Rough figures, taken from calculations and perturbed at random.

Turning to 1L-PtTeS/1L-HfS2, the approximate r2SCAN+rVV10 with HSE06 band edges conduction band offset ΔE_c (positive if lower in HfS2) amounts to -0.52 eV.
In the approximate HSE06 + spin-orbit coupling description of the In0.25Al0.3125Ga0.4375P–Al0.9375Ga0.0625As0.8125P0.1875 heterointerface, pseudomorphic on GaAs(001), the valence band offset ΔE_v (positive if lower in Al0.9375Ga0.0625As0.8125P0.1875) is -0.06 eV.
If you need the transition level ε(+1/0) measured from the VBM for the (Zn_In + F_O) complex in cubic In2O3, approximate PBE0 gives about 1.01 eV.
For V_Ge-mediated Sb_Ge diffusion in diamond-cubic Ge (Fd-3m, no. 227, 2- charge state, unpaired electrons: 1) (remark: At the lowest form or the saddle a carrier is only weakly bound, and spreads over much of the supercell; The program warned of excitonic_instability at the lowest form or on the highest hop, so an electronic state may not be the lowest), the maximum saddle-point energy of jumps in which the solute moves expected from approximate r2SCAN is 0.2 eV.
The table lists the approximate PBE0 binding energy of the complex for Al_La⁺¹ + Y_La⁰ ⇌ (Al_La-Y_La)⁺¹ (positive = bound) for the (Y_La + Al_La) complex in hexagonal La2O3 (P-3m1, no. 164) (remark: the host may rearrange around Al_La–Y_La(+1)) as -0.4 eV.
In the approximate r2SCAN description of diffusion of interstitial Co in zinc-blende BAs (F-43m, no. 216, 1+ charge state, unpaired electrons: 2), the 3D migration barrier is 1.4 eV.
Using approximate r2SCAN+rVV10 with HSE06 band edges, we find that the n-type SBH for the tetragonal TiSb2(112)/tetragonal MgF2(101) interface (remark: this method failed a lab check: a barrier's change between two metals on one substrate) is about 3.13 eV.
We consider diffusion of interstitial Ta in wurtzite ZnO (P6_3mc, no. 186, 5+ charge state) (remark: In r2SCAN a form with the displaced host atom further from the guest, or the host further rearranged, lies up to 0.8 eV below the lowest compact form), for which the approximate r2SCAN upper-bound migration barrier for 3D percolation is about 1.4 eV.
The approximate PBE0 number for the transition level ε(-3/-4) measured from the VBM of the (Ti_Al + Si_Al) complex in alpha-Al2O3 is 9.27 eV.
The approximate r2SCAN prediction for the lowest site segregation energy ΔE_seg of C in Co at 750 K is -1.2 eV.
With exchange and correlation described by approximate r2SCAN, the upper-bound migration barrier for 3D percolation for Ni migration by the vacancy mechanism in ZnO (P63mc, wurtzite, on Zn's site, paired with a vacancy of Zn, charge -2, unpaired electrons: 2) is about 0.68 eV.
Evaluating the lowest site segregation energy ΔE_seg for S-doped Pd at 700 K with approximate r2SCAN gives -1.68 eV.
The short answer is that the approximate HSE06 3D migration barrier for diffusion of interstitial Cl in zinc-blende ZnS (F-43m, no. 216, 1- charge state) is about 0.42 eV.
Question: For a film of tetragonal ZnSnP2(100) on tetragonal BaSrTi2O6(110) [perovskite (100)], what is the conduction band offset ΔE_c (positive if lower in BaSrTi2O6) in approximate r2SCAN+rVV10 with HSE06 band edges? Answer: 0.0 eV.
In approximate HSE06, the binding energy of the complex for neutral defects (positive = bound) associated with the (Y_Zr + Mg_Zr) complex in m-ZrO2 is about 0.68 eV.
The value we adopt for the approximate PBE0 transition level ε(-1/-2) measured from the VBM of Y on Ca's site next to interstitial H in CaF2 (Fm-3m) (remark: the host may rearrange around Y_Ca–H_i(-1); the host may rearrange around Y_Ca–H_i(-2)) is about 9.57 eV.
The approximate r2SCAN prediction for the transition level ε(0/-1) measured from the VBM of the Ti_W defect in tungstenite (WS2) (P6_3/mmc, no. 194) is 0.53 eV.
